Values estimated by a neural network (not simulated directly):

Formula; Functional; Remark; Static relative permittivity
amorphous Si51Co49 oxynitride with 25% N; ML-DFT-r2SCAN; a learned potential made the glass; 8.3
Te–Nb–Lu–O glass (19.7 at.% Te, 10.5 at.% Nb, 1.6 at.% Lu and 68.2 at.% O); ML-DFT-r2SCAN; a learned potential made the glass; 23.9
Hf–Y–B–O–N glass (26.4 at.% Hf, 9.1 at.% Y, 2.3 at.% B, 47.3 at.% O and 14.9 at.% N); ML-DFT-r2SCAN; a learned potential made the glass; 20.7
AlSiCH glass (atomic ratio Al:Si:C:H = 6:14:53:27, 2.623 g/cm3); ML-DFT-r2SCAN; a learned potential made the glass; 10.8
amorphous Zn49Al33Ga18 oxide; ML-DFT-r2SCAN; a learned potential made the glass; 10.6
SnPTeSe glass (atomic ratio Sn:P:Te:Se = 15:40:26:19); ML-DFT-r2SCAN; a learned potential made the glass; 27.2
LuAsB glass (atomic ratio Lu:As:B = 41:34:25); ML-DFT-r2SCAN; a learned potential made the glass; 16.4
SnSbSe glass (atomic ratio Sn:Sb:Se = 13:13:74); ML-DFT-r2SCAN; a learned potential made the glass; 16.4
La–Ta–O glass (22.4 at.% La, 12.6 at.% Ta and 65 at.% O); ML-DFT-r2SCAN; a learned potential made the glass; 22.6
Ta–Te–Bi–Si–O glass (19.3 at.% Ta, 5.5 at.% Te, 3.4 at.% Bi, 2.5 at.% Si and 69.3 at.% O); ML-DFT-r2SCAN; a learned potential made the glass; 18.3
Zn–Mg–Ge–O glass (24.5 at.% Zn, 17 at.% Mg, 5.7 at.% Ge and 52.8 at.% O); ML-DFT-r2SCAN; a learned potential made the glass; 11.0
Si–La–O–N glass (28.8 at.% Si, 7.7 at.% La, 52.1 at.% O and 11.4 at.% N); ML-DFT-r2SCAN; a learned potential made the glass; 8.8
Y–Ti–Bi–O glass (18.7 at.% Y, 16.5 at.% Ti, 1.5 at.% Bi and 63.3 at.% O); ML-DFT-r2SCAN; a learned potential made the glass; 23.1
Zr–Hf–Ge–O glass (21.7 at.% Zr, 9.3 at.% Hf, 2.3 at.% Ge and 66.7 at.% O); ML-DFT-r2SCAN; a learned potential made the glass; 21.4
amorphous Si66Al23Sr11 oxynitride with 39% N; ML-DFT-r2SCAN; a learned potential made the glass; 7.8
Hf–La–O–N glass (22.4 at.% Hf, 16.3 at.% La, 45.4 at.% O and 15.9 at.% N); ML-DFT-r2SCAN; a learned potential made the glass; 23.7
Ca–Si–O glass (36.4 at.% Ca, 9.1 at.% Si and 54.5 at.% O); ML-DFT-r2SCAN; a learned potential made the glass; 12.1
SbPTe glass (atomic ratio Sb:P:Te = 12:16:72); ML-DFT-r2SCAN; a learned potential made the glass; 38.5
amorphous Sn46Ga31In23 oxide; ML-DFT-r2SCAN; a learned potential made the glass; 14.2
W–Ba–O glass (18.6 at.% W, 12.9 at.% Ba and 68.6 at.% O); ML-DFT-r2SCAN; a learned potential made the glass; 10.6
amorphous Si77H13Zr10 oxynitride with 9% N; ML-DFT-r2SCAN; a learned potential made the glass; 5.13
La–Ti–Hf–O glass (18.2 at.% La, 11.6 at.% Ti, 6.5 at.% Hf and 63.6 at.% O); ML-DFT-r2SCAN; a learned potential made the glass; 23.6
AgGeSeS glass (atomic ratio Ag:Ge:Se:S = 21:46:17:16); ML-DFT-r2SCAN; a learned potential made the glass; 25.5
GeAsSbS glass (atomic ratio Ge:As:Sb:S = 7:25:20:48); ML-DFT-r2SCAN; a learned potential made the glass; 13.7